# Properties predicted by machine learning for possibly hypothetical materials (not calculations)

ML-HSEsol gives InFeSb2 (space group P-4m2) a static dielectric constant of 18.9.